Surrogate-model predictions

Task: estimate the surrogate r²SCAN+rVV10 result for P-62m Pd2Si(0001) on R3m Sb2TeSe2(0001) (remark: this method failed a lab check: work of separation).
Answer: W_sep 0.91 J/m^2

Task: estimate the surrogate r²SCAN+rVV10 result for I4/mmm Ba2SnO4(001) on I41/a BaWO4(001).
Answer: W_sep 0.58 J/m^2

Task: estimate the surrogate r²SCAN+rVV10 result for cubic PbTe(100) on a cubic Ag2O(110) substrate.
Answer: W_sep 1.12 J/m^2

Q: What does surrogate r²SCAN+rVV10 give for cubic Laves phase ZrW2(110) on a rhombohedral Ni3Se2(01-12) substrate?
A: The W_sep is 3.27 J/m^2.

Q: What does surrogate r²SCAN+rVV10 give for V-terminated V3Si(001) (A15 type) covered by Sc(0001) (remark: this method has passed no lab check, and failed one on pairs that react)?
A: The W_sep is 3.48 J/m^2.

Q: What does surrogate r²SCAN+rVV10 give for hexagonal Sc5Si3(0001) on a cubic HfC(100) substrate?
A: The W_sep is 1.98 J/m^2.

Task: estimate the surrogate r²SCAN+rVV10 result for monoclinic Nb6C5(11-1) on a hexagonal Nb2AlC(0001) substrate.
Answer: W_sep 4.23 J/m^2

Q: What does surrogate r²SCAN+rVV10 give for cubic Sc3InN(100) on a B2 TiRe(110) substrate?
A: The W_sep is 3.62 J/m^2.

Q: What does surrogate r²SCAN+rVV10 give for tetragonal NbPd3(001) on a trigonal ZrSe2(0001) substrate (remark: this method failed a lab check: work of separation)?
A: The W_sep is 1.49 J/m^2.

Q: What does surrogate r²SCAN+rVV10 give for KBr(001) (rock salt type) covered by Cd(0001) (remark: this method failed a lab check: a work of adhesion's change between two substrates)?
A: The W_sep is 0.3 J/m^2.

Q: What does surrogate r²SCAN+rVV10 give for monoclinic Al2O3(100) on a cubic RuS2(100) substrate?
A: The W_sep is 0.49 J/m^2.

Task: estimate the surrogate r²SCAN+rVV10 result for P6222 NbGe2(0001) on Pnma Sn2S3(001) (remark: this method failed a lab check: work of separation).
Answer: W_sep 1.2 J/m^2

Task: estimate the surrogate r²SCAN+rVV10 result for sillenite Bi12SiO20(100) on a cubic SrSe(100) substrate.
Answer: W_sep 0.83 J/m^2

Q: What does surrogate r²SCAN+rVV10 give for B2 TiRe(110) on a zinc-blende ZnTe(110) substrate (remark: this method failed a lab check: work of separation)?
A: The W_sep is 2.25 J/m^2.

Task: estimate the surrogate r²SCAN+rVV10 result for rock-salt GdSb(100) on a cubic Hg3S2Cl2(100) substrate (remark: this method failed a lab check: work of separation).
Answer: W_sep 1.43 J/m^2

Q: What does surrogate r²SCAN+rVV10 give for cubic ScAl3(110) on a Chevrel-phase Mo3Te4(01-12) substrate?
A: The W_sep is 1.28 J/m^2.

Q: What does surrogate r²SCAN+rVV10 give for R-3m RbYS2(0001) on R-3m RbTbSe2(11-20)?
A: The W_sep is 0.28 J/m^2.

Task: estimate the surrogate r²SCAN+rVV10 result for tetragonal Sn(100) on a tetragonal Y2Ge2O7(001) substrate (remark: this method failed a lab check: work of separation).
Answer: W_sep 0.7 J/m^2

Task: estimate the surrogate r²SCAN+rVV10 result for fcc Rh(111) on a SiO2(101) [P41212] substrate (remark: this method failed a lab check: work of separation).
Answer: W_sep 2.09 J/m^2

Task: estimate the surrogate r²SCAN+rVV10 result for cubic ErSb(100) on a rock-salt InTe(100) substrate.
Answer: W_sep 1.03 J/m^2

Q: What does surrogate r²SCAN+rVV10 give for D8m V5Si3(101) on a cubic K2Pt(111) substrate (remark: this method failed a lab check: work of separation)?
A: The W_sep is 1.67 J/m^2.

Q: What does surrogate r²SCAN+rVV10 give for cubic Mo3Si(110) on a chalcopyrite CuAlTe2(110) substrate (remark: this method failed a lab check: work of separation)?
A: The W_sep is 2.4 J/m^2.

Q: What does surrogate r²SCAN+rVV10 give for trigonal IrGe4(10-11) on a tetragonal LuPO4(110) substrate (remark: this method failed a lab check: work of separation)?
A: The W_sep is 0.45 J/m^2.

Task: estimate the surrogate r²SCAN+rVV10 result for hexagonal NbN(10-10) on a cubic FeSi(110) substrate (remark: this method failed a lab check: work of separation).
Answer: W_sep 2.01 J/m^2

Task: estimate the surrogate r²SCAN+rVV10 result for P4/mmm TaRu(101) on Fm-3m GeTe(100) (remark: this method failed a lab check: work of separation).
Answer: W_sep 2.45 J/m^2

Q: What does surrogate r²SCAN+rVV10 give for Pm-3m MgPd(111) on P-3m1 Co2AlSi2(0001)?
A: The W_sep is 2.98 J/m^2.

Task: estimate the surrogate r²SCAN+rVV10 result for bcc Li(111) on a trigonal Er2O2Se(0001) substrate (remark: this method failed a lab check: work of separation).
Answer: W_sep 1.32 J/m^2

Task: estimate the surrogate r²SCAN+rVV10 result for A15 Nb3Au(111) on a cubic Rb2TeCl6(111) substrate (remark: this method failed a lab check: work of separation).
Answer: W_sep 1.71 J/m^2

Q: What does surrogate r²SCAN+rVV10 give for cubic ScAs(100) on a tetragonal FeGa3(001) substrate (remark: this method failed a lab check: work of separation)?
A: The W_sep is 1.1 J/m^2.

Q: What does surrogate r²SCAN+rVV10 give for Pb(111) on ZrN(110) (rock salt structure) (remark: this method has passed no lab check, and failed one on pairs that react)?
A: The W_sep is 1.77 J/m^2.

Q: What does surrogate r²SCAN+rVV10 give for anti-ThCr2Si2-type Gd2BiO2(001) on a tetragonal ZnF2(100) substrate (remark: this method failed a lab check: work of separation)?
A: The W_sep is 2.44 J/m^2.

Q: What does surrogate r²SCAN+rVV10 give for cubic SrF2(111) on an orthorhombic K2S3(110) substrate?
A: The W_sep is 0.26 J/m^2.